Values estimated by a neural network (not calculations)

We ran ML-r²SCAN on GaNbO4 (C2/m, No. 12) and found that its static k value is 15.7.
We ran ML-r2SCAN+U and HSE06 on V6GaP5O25 (I212121) and found that its static k value is 10.1.
We ran ML-r²SCAN on ScCu3Te3 (P212121) and found that its static k value is 20.1.
We ran ML-r²SCAN on dysprosium gallium garnet (Dy3Ga5O12) and found that its static k value is 12.7.
When CdSmNiS3 (Cmcm, No. 63) is calculated with ML-r²SCAN, the static k value is 18.9.
We ran ML-r2SCAN+U, with HSE06's ε∞ on α-CrO(OH) (R3m, No. 160) and found that its static k value is 8.2.
We ran ML-r²SCAN on ordered Sr0.5Ca0.5As2PtO5 (Cc, No. 9) and found that its static k value is 9.2.
When Fe2MoO6 (C2) is calculated with ML-r2SCAN+U, with HSE06's ε∞, the static k value is 10.2.